These calculated values have been blurred a little, so none is exact

At the approximate HSE06 hybrid DFT level, the B_Si-Ni_i complex in diamond cubic Si shows a pairing energy (positive = bound) for Fermi level at the conduction band minimum of 0.11 eV.
At the approximate HSE06 hybrid DFT level, the Li_Ga-N_O complex in beta-Ga2O3 (space group C2/m) shows a pairing energy (positive = bound) for Li_Ga[2-] + N_O[0] ⇌ (Li_Ga-N_O)[2-] of -0.78 eV.